{"formula": "ordered Mg0.5Cd0.5Ni2F6", "sg": "#19", "xc": "ML-r²SCAN", "atomization energy per atom [eV atom⁻¹]": 4.24}
{"formula": "Sm5Ir2Bi", "sg": "#140", "xc": "ML-r²SCAN", "atomization energy per atom [eV atom⁻¹]": 5.41}
{"formula": "NbSeCu", "sg": "#44", "xc": "ML-r²SCAN", "atomization energy per atom [eV atom⁻¹]": 4.70}
{"formula": "Fe6Ge3S14", "sg": "#143", "xc": "ML-r²SCAN", "atomization energy per atom [eV atom⁻¹]": 3.97}
{"formula": "GdMg4InSn", "sg": "P21212", "xc": "ML-r²SCAN", "atomization energy per atom [eV atom⁻¹]": 2.62}
{"formula": "RhPdFeSn", "sg": "#119", "xc": "ML-r²SCAN", "atomization energy per atom [eV atom⁻¹]": 4.65}
{"formula": "Mg3Ag3Hf2", "sg": "#189", "xc": "ML-r²SCAN", "atomization energy per atom [eV atom⁻¹]": 3.30}
{"formula": "VAuTeO6", "sg": "#15", "xc": "ML-r²SCAN", "atomization energy per atom [eV atom⁻¹]": 4.26}
{"formula": "Cr(IO3)3", "sg": "#173", "xc": "ML-r²SCAN", "atomization energy per atom [eV atom⁻¹]": 3.22}
{"formula": "SrMgAgIn2", "sg": "#44", "xc": "ML-r²SCAN", "atomization energy per atom [eV atom⁻¹]": 2.59}
{"formula": "Li2Zr2VN5", "sg": "P21/c", "xc": "ML-r²SCAN", "atomization energy per atom [eV atom⁻¹]": 5.69}
{"formula": "Sr2MgAg3P2O11", "sg": "C2", "xc": "ML-r²SCAN+rVV10", "atomization energy per atom [eV atom⁻¹]": 4.99}
{"formula": "Zn2(BS3)(SH)", "sg": "P-3", "xc": "ML-r²SCAN+rVV10", "atomization energy per atom [eV atom⁻¹]": 3.63}
{"formula": "BaNaZnO3", "sg": "#38", "xc": "ML-r²SCAN", "atomization energy per atom [eV atom⁻¹]": 3.99}
{"formula": "LaSbO3", "sg": "Pna21", "xc": "ML-r²SCAN", "atomization energy per atom [eV atom⁻¹]": 5.59}
{"formula": "K2AgYBr6", "sg": "#87", "xc": "ML-r²SCAN+rVV10", "atomization energy per atom [eV atom⁻¹]": 3.54}